Surrogate-model predictions

Crystal & Space group & Case & Theory & Remark & Result \\
\hline
monoclinic ZrO$_2$ & - & (Y$_\text{Zr}$ + Mg$_\text{Zr}$) complex & ML-predicted HSE06 & - & binding energy (positive if they attract) (Mg_Zr(+1) + Y_Zr(0) → Mg_Zr–Y_Zr(+1)) 0.9 eV \\
4H-SiC & P63mc & Fe on Si's site next to Re on Si's site & estimated HSE06 & - & binding energy (positive if they attract) (Fe_Si(0) + Re_Si(+1) → Fe_Si–Re_Si(+1)) 0.95 eV \\
hexagonal La$_2$O$_3$ & - & (Hf$_\text{La}$ + Cu$_\text{La}$) complex & estimated HSE06 & shallow levels aren't counted & transition level above valence band (+2/+1) 0.37 eV \\
C & Fd-3m & Lu on C's site next to Sn on C's site & ML-HSE06 & shallow levels aren't counted & transition level above valence band (0/-1) 4.3 eV \\